Machine-learning estimates for materials that may not exist

1. ThZrTi$_4$O$_{12}$ (space group #56), at 300 K: ML-r2SCAN+U κ$_L$ (isotopically pure) 2.55 W m⁻¹ K⁻¹